Machine-learning estimates, not calculations

- Pm-3m BaMoO3(110) on Pmn21 TaIrTe4(001): ML-predicted r²SCAN+rVV10 work of separation 0.42 J/m2
- TiSi<sub>2</sub>(010) (Cmcm)/ScB<sub>2</sub>(11-20) interface: ML-predicted r²SCAN+rVV10 work of separation 3.35 J/m2
- Bi(01-12)/Ag<sub>2</sub>GeS<sub>3</sub>(110) interface: ML-predicted r²SCAN+rVV10 (remark: this method failed a lab check: work of separation) work of separation 0.62 J/m2
- NbGa<sub>3</sub>(112)/Li(100) interface: ML-predicted r²SCAN+rVV10 work of separation 1.86 J/m2
- Ti<sub>2</sub>GaN(0001)/TbZn(111) interface: ML-predicted r²SCAN+rVV10 work of separation 3.33 J/m2
- Sr(111) on Ni2Si(100) (Co2Si structure): ML-predicted r²SCAN+rVV10 (remark: this method has passed no lab check, and failed one on pairs that react) work of separation 2.5 J/m2
- ZrS<sub>2</sub>(0001)/BaBiO<sub>3</sub>(001) interface: ML-predicted r²SCAN+rVV10 work of separation 0.39 J/m2
- R-3m Sr3V2O8(01-12) on P63mc InN(10-10): ML-predicted r²SCAN+rVV10 work of separation 1.47 J/m2
- LaH<sub>2</sub>(111)/Os(0001) interface: ML-predicted r²SCAN+rVV10 work of separation 2.98 J/m2
- tetragonal MoO<sub>2</sub>(100)/CaCl<sub>2</sub>(010) interface: ML-predicted r²SCAN+rVV10 (remark: this method failed a lab check: work of separation) work of separation 0.61 J/m2
- P63/mmc PtSb(10-10) on Cmce CoGe2(110): ML-predicted r²SCAN+rVV10 work of separation 1.64 J/m2
- CaSe(100)/Rb<sub>2</sub>Se(110) interface: ML-predicted r²SCAN+rVV10 work of separation 0.39 J/m2
- TaN(10-10) (P-6m2)/LiRhO<sub>2</sub>(10-14) interface: ML-predicted r²SCAN+rVV10 (remark: this method failed a lab check: work of separation) work of separation 3.07 J/m2
- Gd<sub>2</sub>BiO<sub>2</sub>(001)/SrS<sub>2</sub>(100) interface: ML-predicted r²SCAN+rVV10 (remark: this method failed a lab check: work of separation) work of separation 2.95 J/m2
- Fm-3m Ni(100) on Fd-3m YRh2(100): ML-predicted r²SCAN+rVV10 work of separation 3.46 J/m2
- MgB<sub>2</sub>(0001)/PrMg<sub>2</sub>(111) interface: ML-predicted r²SCAN+rVV10 work of separation 4.07 J/m2
- MoGe<sub>2</sub>(101)/Ba<sub>2</sub>ZrS<sub>4</sub>(001) interface: ML-predicted r²SCAN+rVV10 (remark: this method failed a lab check: work of separation) work of separation 1.06 J/m2
- Y<sub>5</sub>Ge<sub>3</sub>(10-10)/CrSi<sub>2</sub>(10-10) interface: ML-predicted r²SCAN+rVV10 (remark: this method failed a lab check: work of separation) work of separation 3.49 J/m2
- Pb(111)/monazite-structured LaPO<sub>4</sub>(010) interface: ML-predicted r²SCAN+rVV10 (remark: this method failed a lab check: a work of adhesion's change between two substrates) work of separation 0.34 J/m2
- Pt<sub>2</sub>Te<sub>3</sub>(0001)/Zr<sub>3</sub>AlN(010) interface: ML-predicted r²SCAN+rVV10 work of separation 2.38 J/m2
- ZrN(100)/KCl(110) interface: ML-predicted r²SCAN+rVV10 (remark: this method failed a lab check: work of separation) work of separation 0.45 J/m2
- LiPd(10-10)/Ru(10-10) interface: ML-predicted r²SCAN+rVV10 work of separation 4.24 J/m2
- BaNiO₃(112̄0)/KI(100) junction: ML-predicted r²SCAN+rVV10 work of separation 0.55 J/m2
- MgAg(100)/Pr<sub>2</sub>O<sub>2</sub>S(01-11) interface: ML-predicted r²SCAN+rVV10 (remark: this method failed a lab check: work of separation) work of separation 0.79 J/m2
- YMg(100)/LuMg(111) interface: ML-predicted r²SCAN+rVV10 work of separation 1.86 J/m2
- V<sub>2</sub>B<sub>3</sub>(111)/ZrTe(10-11) interface: ML-predicted r²SCAN+rVV10 work of separation 2.85 J/m2
- YbIn(100)/TmOI(001) interface: ML-predicted r²SCAN+rVV10 (remark: this method failed a lab check: work of separation) work of separation 1.15 J/m2
- Cr<sub>3</sub>C(010)/BiNbO<sub>4</sub>(110) interface: ML-predicted r²SCAN+rVV10 (remark: this method failed a lab check: work of separation) work of separation 3.71 J/m2
- CoAl(110)/CuInSe<sub>2</sub>(110) interface: ML-predicted r²SCAN+rVV10 (remark: this method failed a lab check: work of separation) work of separation 1.74 J/m2
- MgAu(111)/Ru(10-10) interface: ML-predicted r²SCAN+rVV10 work of separation 3.16 J/m2
- ZrNi<sub>3</sub>(10-10)/CdSiAs<sub>2</sub>(110) interface: ML-predicted r²SCAN+rVV10 (remark: this method failed a lab check: work of separation) work of separation 2.93 J/m2
- BAs(100)/Na<sub>2</sub>HgO<sub>2</sub>(001) interface: ML-predicted r²SCAN+rVV10 work of separation 2.56 J/m2